Surrogate-model predictions

Task: estimate the ML-predicted r2SCAN+rVV10 result for monoclinic Nb2Se(001) deposited on tetragonal Ag4SiO4(111) (remark: this method failed a lab check: work of separation).
Answer: work of separation per unit area 1.45 J m⁻²